formula & symmetry & method & electron effective mass [electron masses] \\
\hline
ordered Cs2.5Li0.5FeBr3F3 & #166 & ML-r2SCAN+U & 36 \\
AlNbO4 & #13 & ML-r2SCAN+U & 1.87 \\